# Output of a DFT surrogate for real and hypothetical materials

largely disordered AgY/amorphous Al$_2$O$_3$ by ML-r2SCAN (remark: a learned potential made the glass) → W$_{sep}$ (unrelaxed) 3.7 J/m^2
WPb/amorphous ZrO$_2$ by ML-r2SCAN (remark: a learned potential made the glass) → W$_{sep}$ (unrelaxed) 0.3 J/m^2
Ta$_3$Pt/amorphous ZrO$_2$, interfacial oxygen 2 nm⁻² by ML-r2SCAN (remark: a learned potential made the glass) → W$_{sep}$ (unrelaxed) 3.9 J/m^2
largely disordered Lu$_3$Pd/amorphous Al$_2$O$_3$ by ML-r2SCAN (remark: a learned potential made the glass) → W$_{sep}$ (unrelaxed) 4.4 J/m^2
crystalline W$_3$VN$_4$/amorphous Al$_2$O$_3$ by ML-r2SCAN (remark: a learned potential made the glass) → W$_{sep}$ (unrelaxed) 1.2 J/m^2
Sr$_3$Cd/amorphous HfO$_2$ by ML-r2SCAN (remark: a learned potential made the glass) → W$_{sep}$ (unrelaxed) 2.5 J/m^2
crystalline MoAlN$_2$/amorphous HfO$_2$, interfacial oxygen 4.5 nm⁻² by ML-r2SCAN (remark: a learned potential made the glass) → W$_{sep}$ (unrelaxed) 4.6 J/m^2
crystalline Nb3Pt on amorphous Al2O3 with 2 O/nm² between them by ML-r2SCAN (remark: a learned potential made the glass) → W$_{sep}$ (unrelaxed) 2.9 J/m^2
Rh$_3$Al/amorphous ZrO$_2$ by ML-r2SCAN (remark: a learned potential made the glass) → W$_{sep}$ (unrelaxed) 2.1 J/m^2
crystalline NiW/amorphous Al$_2$O$_3$ by ML-r2SCAN (remark: a learned potential made the glass) → W$_{sep}$ (unrelaxed) 2.5 J/m^2
Hf$_3$Pb/amorphous SiO$_2$ by ML-r2SCAN (remark: a learned potential made the glass) → W$_{sep}$ (unrelaxed) 1.0 J/m^2
largely disordered Y$_3$Rh/amorphous ZrO$_2$ by ML-r2SCAN (remark: a learned potential made the glass) → W$_{sep}$ (unrelaxed) 4.7 J/m^2
largely disordered Al$_3$Ni/amorphous HfSiO$_4$ by ML-r2SCAN (remark: a learned potential made the glass) → W$_{sep}$ (unrelaxed) 1.3 J/m^2
crystalline Nb$_3$VN$_4$/amorphous Al$_2$O$_3$, interfacial oxygen 7 nm⁻² by ML-r2SCAN (remark: a learned potential made the glass) → W$_{sep}$ (unrelaxed) 3.2 J/m^2
crystalline Mg$_3$TaN$_4$/amorphous ZrO$_2$, interfacial oxygen 4.5 nm⁻² by ML-r2SCAN (remark: a learned potential made the glass) → W$_{sep}$ (unrelaxed) 4.1 J/m^2
MgNb/amorphous ZrO$_2$ by ML-r2SCAN (remark: a learned potential made the glass) → W$_{sep}$ (unrelaxed) 2.1 J/m^2